MgAl2SiAs4 (space group Pmn21), Si vacancy migration, ion charge: 2, path: the easiest
functional: ML-HSE06 on a learned potential's paths
Em: 1.55 eV

TiSn2 (space group Fd-3m), Sn interstitial migration, path: the easiest
functional: ML-r²SCAN on a learned potential's paths
Em: 0.21 eV

barium iodide (space group Pnma), I interstitial migration, ion charge: -1, path: the easiest
functional: ML-HSE06 on a learned potential's paths
Em: 0.09 eV

zinc silicon nitride (space group Pna21), Zn vacancy migration, ion charge: 2, path: the easiest
functional: ML-r²SCAN on a learned potential's paths
Em: 0.83 eV

Ba4In2MoSeO9 (space group P4/mmm), O migration by the vacancy mechanism, charge: -2, path: the easiest
functional: ML-r²SCAN on a learned potential's paths
Em: 0.67 eV

V2GaO3 (space group Pba2), O interstitial migration, ion charge: 2, path: the easiest
functional: ML-r²SCAN+U on a learned potential's paths
Em: 0.73 eV

RaNb2O6 (space group Pbam), O migration by the vacancy mechanism, charge: -2, path: the easiest
functional: ML-HSE06 on a learned potential's paths
Em: 0.56 eV

AgCd2AlS4 (space group I-42m), Ag interstitial migration, ion charge: 1, path: the easiest
functional: ML-HSE06 on a learned potential's paths
Em: 0.21 eV

chalcopyrite BeGeN2, Be interstitial migration, ion charge: 2, path: the easiest
functional: ML-r²SCAN on a learned potential's paths
Em: 1.18 eV

Sc2PdPtSb2 (space group Pm), Pd interstitial migration, path: the easiest
functional: ML-r²SCAN on a learned potential's paths
Em: 1.01 eV

Mg2Cr2S5 (space group P2/m), S interstitial migration, ion charge: 2, path: the easiest
functional: ML-HSE06 on a learned potential's paths
Em: 0.54 eV

Li3Ni4Ga2 (space group P-3m1), Li vacancy migration, path: the easiest
functional: ML-r²SCAN on a learned potential's paths
Em: 0.37 eV

Sc3NiGa3Ge2 (space group P-62m), Ga migration by the interstitial mechanism, path: the easiest
functional: ML-r²SCAN on a learned potential's paths
Em: 0.39 eV

Bi2Nb5O4 (space group I4/mmm), O vacancy migration, path: the easiest
functional: ML-r²SCAN on a learned potential's paths
Em: 1.60 eV

ordered MnTe0.25Se0.75 (space group P-43m), Se interstitial migration, path: the easiest
functional: ML-HSE06 on a learned potential's paths
Em: 0.58 eV

LaGa3 (space group P63/mmc), Ga vacancy migration, path: the easiest
functional: ML-r²SCAN on a learned potential's paths
Em: 0.53 eV

Hg2CdS3 (space group Cc), S interstitial migration, path: the easiest
functional: ML-r²SCAN+rVV10 on a learned potential's paths
Em: 0.27 eV

FeAsO4·H2O (space group C2/c), As vacancy migration, ion charge: 3, path: the easiest
functional: ML-r²SCAN+U on a learned potential's paths
Em: 1.86 eV

Dy2Y2ZnSe2S (space group P2/m), S vacancy migration, path: the easiest
functional: ML-r²SCAN+rVV10 on a learned potential's paths
Em: 2.90 eV

Tb2Ge2O7 (space group C2/m), Tb migration by the vacancy mechanism, charge: 3, path: the easiest
functional: ML-HSE06 on a learned potential's paths
Em: 1.58 eV

HgSiO3 (space group R-3), Hg vacancy migration, ion charge: 2, path: the easiest
functional: ML-r²SCAN on a learned potential's paths
Em: 0.60 eV

La2Gd4O9 (space group Ia-3), Gd vacancy migration, ion charge: 3, path: the easiest
functional: ML-HSE06 on a learned potential's paths
Em: 2.45 eV

CeHg2 (space group P6/mmm), Hg migration by the vacancy mechanism, path: the easiest
functional: ML-r²SCAN on a learned potential's paths
Em: 0.44 eV

Mn21VGe2C3 (space group Pm), Ge migration by the interstitial mechanism, path: the easiest
functional: ML-r²SCAN on a learned potential's paths
Em: 0.75 eV